# Approximate values from a learned model for possibly hypothetical materials

[ML-HSE06+SOC] In0.5Ga0.5As/In0.4375Ga0.5625As0.0625Sb0.9375 on InP(110) (remark: this method failed a lab check): valence band offset of the first layer with respect to the second layer = -1.01 eV
[ML-r2SCAN+rVV10] Zr(0001) on BaO(001) (rock salt structure) (remark: this method failed a lab check): ideal work of separation (W_sep) = 1.41 J m⁻²
[ML-r2SCAN+rVV10 with HSE06 band edges] zircon-type zirconium silicate (100)/hexagonal zinc oxide (101̄0) heterostructure: valence band offset of the film with respect to the substrate = -1.56 eV
[ML-r2SCAN] Ti3GeO8 (I-42m), (100) surface: γ_surf = 1.12 J m⁻²
[ML-r2SCAN+rVV10] monoclinic PdCo₁₅O₁₇F₁₅ (#3): ΔH_f = -1.62 eV per atom
[ML-r2SCAN] (100)-oriented monoclinic TaW₂AsSi₅ surface (#5): work function = 4.48 eV
[ML-r2SCAN with HSE06 band edges] cubic La₂O₃ (lanthanum oxide) (#206), carbon on the oxygen site (remark: further charges may be stable): ε(0/-1) − E_v = 3.08 eV
[ML-r2SCAN+rVV10 with HSE06 band edges] tetragonal Nb₅Se₄(110) contact on cubic carbon(100), lattice match 2 (remark: this method failed a lab check): n-SBH = 4.16 eV
[ML-r2SCAN+rVV10] Ca2LaAgSbBr5 (P-3m1), neutral Br vacancy, Br-rich: E_form = 4.04 eV
[ML-r2SCAN] orthorhombic Ag₂BiO₃ (silver bismuth oxide) (#34): ion-clamped dielectric constant = 8.4
[ML-PBEsol+SOC] orthorhombic La₃DyIn₅Pt₁₂ intermetallic (#47): bulk resistivity at room temperature = 40.3 micro-ohm cm
[ML-r2SCAN+rVV10] amorphous B38Zr32Hf30 oxide (remark: a learned potential made the glass): ρ = 5.72 g/cm³
[ML-HSE06] triclinic MnC₃(NO₄)₆ (#1): ion-clamped dielectric constant = 2.62
[ML-r2SCAN+rVV10] orthorhombic RbPbF₃ (rubidium lead fluoride) (#63): conduction-band effective mass = 0.76 m0
[ML-r2SCAN+rVV10] C8H14N2O5 (Cc): low-frequency dielectric constant = 4.09
[ML-r2SCAN] (011̄8)-oriented rhombohedral Ta₄GeN₃ surface (#160): γ_surf = 1.58 J m⁻²
[ML-r2SCAN, without spin-orbit coupling, averaged at 300 K, over all directions] trigonal B₇AsP₆ (#156): average effective mass of holes = 0.40 m0
[ML-r2SCAN] monoclinic BaAl₂HfO₆ (barium aluminum hafnium oxide) (#4): conduction-band effective mass = 0.51 m0
[ML-r2SCAN] YNb3C3 (P42/mnm), (211) surface: work function = 3.36 eV
[ML-HSE06+SOC] In₀.₀₆₂₅Al₀.₀₆₂₅Ga₀.₈₇₅P/gallium arsenide interface on In₀.₈₁₂₅Ga₀.₁₈₇₅P(110) (remark: this method failed a lab check): valence band offset of the first layer with respect to the second layer = -0.33 eV
[ML-r2SCAN] trigonal Ce₃Y₂Ge₃ (cerium yttrium germanide) (#147): estimated energy gap = 0.00 eV
[ML-r2SCAN+D4] trigonal MgZrSe₂F₂ (#164): modulus of rigidity = 28.3 GPa
[ML-r2SCAN and PBEsol+U] tetragonal Cu₂CoSnS₄ (copper cobalt tin sulfide) (#121): low-frequency dielectric constant = 14.0
[ML-r2SCAN+U] monoclinic LaMnF₆ (lanthanum manganese fluoride) (#15): conduction-band effective mass = 9.6 m0